Ca2Zn2Cd2Se3S3 [C2/c, #15]
functional: ML-G0W0 with spin-orbit coupling
estimated band gap: 2.94 eV

Ga2Ti2O7 [P21/c, #14]
functional: ML-HSE
estimated band gap: 5.28 eV

ZrZn28Si7Ni3P30 [P-62m]
functional: ML-HSE
estimated band gap: 0.26 eV

FeTm2O4 [Fd-3m, #227]
functional: ML-HSE
remark: 4f levels left out
estimated band gap: 2.96 eV

Ba2Ru(MoO4)2·6H2O [P21/c, #14]
functional: ML-HSE
estimated band gap: 2.92 eV

CsYBr4 [C2/c, #15]
functional: ML-HSE
estimated band gap: 5.19 eV

Cs5RbH6 [C2/m, #12]
functional: ML-HSE
estimated band gap: 3.25 eV

BaScAlInBO7 [P21/m, #11]
functional: ML-HSE
estimated band gap: 5.09 eV

Cs2Zn2S3 [I4/m, #87]
functional: ML-HSE
estimated band gap: 3.52 eV

CdPdBr5 [C2/c, #15]
functional: ML-HSE
estimated band gap: 0.31 eV

Sr3GeSe3S [P21/c]
functional: ML-HSE
estimated band gap: 2.21 eV

LiLuWMo2O8 [Cmc21, #36]
functional: ML-HSE
estimated band gap: 2.50 eV

Nb3SI7 [C2/m, #12]
functional: ML-HSE
estimated band gap: 1.13 eV

CaTiMn3F18 [P31m, #157]
functional: ML-HSE
estimated band gap: 4.57 eV

MgNi4S5 [I4/mmm, #139]
functional: ML-HSE
estimated band gap: 1.43 eV

ThGeSe [P4/nmm, #129]
functional: ML-HSE
estimated band gap: 0.00 eV

Cs6AuI2Br3 [C2/m]
functional: ML-HSE
estimated band gap: 4.23 eV

Ba2Al9Sb5Te6Se4 [P-1, #2]
functional: ML-DD-r2SCANH with spin-orbit coupling
estimated band gap: 2.07 eV

Pd3Cu2Pt8 [P2/m, #10]
functional: ML-HSE
estimated band gap: 0.00 eV

Ta2PtO2S4 [P4mm, #99]
functional: ML-HSE
estimated band gap: 0.10 eV

BaNa2Sr3Re2O12 [C2, #5]
functional: ML-HSE
estimated band gap: 3.40 eV

V2CrNO2F6 [P-1]
functional: ML-HSE
estimated band gap: 2.81 eV

Li4CrSi5N10 [Cm, #8]
functional: ML-HSE
estimated band gap: 2.30 eV

SrMgFeNbO6 [F-43m, #216]
functional: ML-HSE
estimated band gap: 3.31 eV

C4H17N2O12P3Zn2 [Pc, #7]
functional: ML-HSE
estimated band gap: 6.68 eV

La2Zn4GeRh3 [P-4m2]
functional: ML-HSE
estimated band gap: 0.00 eV

BaSrSi7Ge7N20 [C2/c, #15]
functional: ML-HSE
estimated band gap: 4.41 eV

BaCoNiGe2 [I-4m2, #119]
functional: ML-HSE
estimated band gap: 0.00 eV

Tl2Ta4O11 [Cmc21, #36]
functional: ML-HSE
estimated band gap: 3.49 eV

ordered InTe0.5S0.5 [P3m1, #156]
functional: ML-HSE
estimated band gap: 0.92 eV

Na4Ag6I5Br5 [P1]
functional: ML-HSE
estimated band gap: 2.96 eV

Sr2Ag2BiTe [P-6m2]
functional: ML-HSE
estimated band gap: 0.00 eV